Surrogate-model predictions

{"formula": "TiO2", "sg": "P42/mnm", "case": "phosphorus hopping via vacancies, rutile, on O's site, paired with a vacancy of O, charge +1", "xc": "surrogate r2SCAN", "migration barrier [eV]": 1.69}
{"formula": "monoclinic HfO2", "case": "interstitial B atoms in the +1 charge state", "xc": "surrogate HSE06", "energy barrier for diffusion (excluding formation) [eV]": 1.32}
{"formula": "ZrN", "sg": "Fm-3m", "case": "Mg migration by the vacancy mechanism, rock-salt, on N's site, paired with a vacancy of N", "xc": "estimated r2SCAN", "rate-limiting migration barrier [eV]": 3.79}
{"formula": "θ-Al2O3", "case": "Li_Al + V_Al complex in charge state -5", "xc": "ML-predicted HSE06", "activation energy for migration [eV]": 2.27}
{"formula": "In2O3", "sg": "Ia-3", "case": "P on interstitial sites with charge -1, bixbyite", "xc": "ML-estimated r2SCAN", "migration enthalpy [eV]": 1.74}
{"formula": "GaAs", "sg": "F-43m", "case": "Be migration by the interstitial mechanism, zinc-blende, charge 0", "xc": "ML-r2SCAN", "activation energy for migration [eV]": 0.81}
{"formula": "CdTe", "sg": "F-43m", "case": "Si migration by the interstitial mechanism, zinc-blende, charge +4", "xc": "ML-HSE06", "rate-limiting migration barrier [eV]": 1.38}
{"formula": "ZrSiO4", "sg": "I41/amd", "case": "interstitial S atoms carrying total charge -2, zircon-type", "xc": "ML-predicted r2SCAN", "energy barrier for diffusion (excluding formation) [eV]": 0.36}